Surrogate-model predictions for materials that may not exist.

Compound  Space group  System  Method  Remark  Ionisation energy [eV]
LiBa4MnWTeO12  P-3m1  (10-11) surface  ML-r2SCAN  -  3.54
(0001)-oriented Zr(TeO3)2 surface  R-3, #148  -  ML-r²SCAN+rVV10  -  5.69
HoLiTe2  P-421m  (001) surface  ML-r²SCAN+rVV10  4f levels left out  4.92
(010)-oriented SbO surface  Pbca, #61  -  ML-r2SCAN  -  4.96
(110)-oriented KCuTiSe3 surface  P21/m, #11  -  ML-r²SCAN+rVV10  -  3.57
(10-13)-oriented Y2O3 surface  P3121, #152  -  ML-r2SCAN  -  5.54
(21-30)-oriented MgAl2C2 surface  P63mc, #186  -  ML-r²SCAN+rVV10  -  4.10
(100)-oriented Mg5ScZnBO9 surface  Pmn21, #31  -  ML-r²SCAN+rVV10  -  5.40
(20-1)-oriented TlZrS2F surface  P21/m, #11  -  ML-r2SCAN  -  5.66
La7Ti4OsO21  P-3c1  (0001) surface  ML-r²SCAN+U  -  4.33
(310)-oriented CaMnO2 surface  Fd-3m, #227  -  ML-r2SCAN  -  2.99
CaMnZnP2  P3m1  (11-20) surface  ML-r2SCAN  -  4.23
(010)-oriented C12H12CuN2O6 surface  Cc, #9  -  ML-r²SCAN+rVV10  -  5.68
(21-34)-oriented TbY2InO6 surface  R-3, #148  -  ML-r²SCAN+U  4f levels left out  5.19
(211)-oriented Tl2NaMoF6 surface  Fm-3m, #225  -  ML-r²SCAN+U  -  5.08
(11-3)-oriented Ba3WO6 surface  P21/c, #14  -  ML-r2SCAN  -  4.85
(100)-oriented ordered Mg0.75Cd0.25Te surface  P-43m, #215  -  ML-r2SCAN  -  5.98
Y2MnO4(PO4)  I-4m2  (100) surface  ML-r2SCAN  -  6.61
(11-4)-oriented YGa11N12 surface  P1, #1  -  ML-r²SCAN+rVV10  -  5.20
(11-20)-oriented ScAl7O12 surface  R3c, #161  -  ML-r2SCAN  -  6.84
MgGe3C2N2  P-4m2  (001) surface  ML-r2SCAN  -  3.75
(0001)-oriented ZnVSe2 surface  P63/mmc, #194  -  ML-r²SCAN+rVV10  -  4.68
(001)-oriented SrCuNbS4 surface  I-4, #82  -  ML-r2SCAN  -  6.04
(120)-oriented Tl6Te3O surface  C2/m, #12  -  ML-r²SCAN+rVV10  -  4.43